Estimated by a model fitted to DFT

| compound | space group | system | method | migration barrier [eV] |
|---|---|---|---|---|
| anatase TiO2 | No. 141 | interstitial Sn diffusion, 2+ charge state | ML-predicted HSE06 | 1.34 |
| bixbyite Y2O3 | No. 206 | Y-vacancy-assisted migration of Y-site Cd, 3- charge state | ML-r2SCAN | 2.31 |
| tetragonal ZrO2 | No. 137 | interstitial Mo diffusion, 3+ charge state | ML-r2SCAN | 2.44 |
| bixbyite In2O3 | No. 206 | interstitial C diffusion, 4+ charge state | surrogate r2SCAN | 1.74 |
| AlAs | F-43m | P migration by the interstitial mechanism, zinc-blende, charge +3 | estimated r2SCAN | 1.3 |
| SiC | P63mc | vanadium migration by the interstitial mechanism, 4H, charge +1 | ML-predicted r2SCAN | 3.14 |
| zinc-blende BAs | No. 216 | interstitial H diffusion, 1- charge state | ML-r2SCAN | 1.1 |
| rutile GeO2 | No. 136 | interstitial As diffusion, 3+ charge state | estimated HSE06 | 2.01 |
| fcc Rh | No. 225 | Rh-vacancy-assisted migration of Rh-site Te | estimated r2SCAN | 1.83 |
| rock-salt TiN | No. 225 | N-vacancy-assisted migration of N-site Ta | estimated r2SCAN | 4.02 |
| zinc-blende ZnSe | No. 216 | interstitial Hf diffusion, 3+ charge state | estimated HSE06 | 1.55 |
| fluorite-type CoSi2 | No. 225 | Si-vacancy-assisted migration of Si-site Ca | surrogate r2SCAN | 2.18 |
| rhombohedral YOF | No. 166 | interstitial Ti diffusion, 2+ charge state | surrogate r2SCAN | 1.8 |
| zinc-blende GaP | No. 216 | Ga-vacancy-assisted migration of Ga-site Si, 2- charge state | ML-predicted HSE06 | 2.64 |
| α-quartz SiO2 | No. 154 | O-vacancy-assisted migration of O-site F, 3+ charge state | ML-r2SCAN | 3.2 |
| wurtzite BeO | No. 186 | Be-vacancy-assisted migration of Be-site Sr, 2- charge state | ML-r2SCAN | 2.4 |
| ordered zinc-blende Si0.5Ge0.5 | No. 216 | interstitial O diffusion, 2- charge state | ML-predicted r2SCAN | 1.71 |
| orthorhombic YF3 | No. 62 | interstitial Pt diffusion, 2+ charge state | ML-r2SCAN | 1.86 |
| zinc-blende CdTe | No. 216 | interstitial Si diffusion, 1+ charge state | estimated r2SCAN | 0.57 |
| diamond-cubic Si | No. 227 | Si-vacancy-assisted migration of Si-site Br, 1- charge state | ML-HSE06 | 1.82 |
| monoclinic HfO2 | No. 14 | interstitial Si diffusion, neutral charge state | estimated r2SCAN | 2.31 |
| CaF2 | Fm-3m | Hf migration by the interstitial mechanism, fluorite-type, charge +4 | ML-estimated HSE06 | 2.93 |
| zinc-blende InP | No. 216 | interstitial S diffusion, 2- charge state | ML-r2SCAN | 1.13 |
| rock-salt ZrN | No. 225 | Zr-vacancy-assisted migration of Zr-site Sn | ML-predicted r2SCAN | 3.76 |
| MgO | Fm-3m | Ti migration by the interstitial mechanism, rock-salt, charge 0 | ML-predicted r2SCAN | 0.72 |
| GaN | P63mc | Fe migration by the interstitial mechanism, wurtzite, charge +3 | estimated HSE06 | 1.63 |
| zinc-blende ZnTe | No. 216 | interstitial S diffusion, neutral charge state | surrogate HSE06 | 0.76 |
| bixbyite Sc2O3 | No. 206 | interstitial Mo diffusion, 1+ charge state | ML-predicted HSE06 | 2.04 |
| wurtzite ZnO | No. 186 | Zn-vacancy-assisted migration of Zn-site Re, neutral charge state | estimated r2SCAN | 2.12 |
| zinc-blende ZnS | No. 216 | interstitial Sr diffusion, 2+ charge state | surrogate HSE06 | 1.2 |
| Ga2O3 | C2/m | Li migration by the vacancy mechanism, β-phase, on Ga's site, paired with a vacancy of Ga, charge -5 | ML-HSE06 | 1.64 |
| TaN | P-6m2 | Cr migration by the vacancy mechanism, WC-type, on N's site, paired with a vacancy of N | estimated r2SCAN | 4.77 |